compound, method, remark, work of separation [J/m²]
"cubic Ag(100) on a tetragonal SnO2(101) substrate, fit 2", ML-r2SCAN+rVV10, this method failed a lab check, 1.39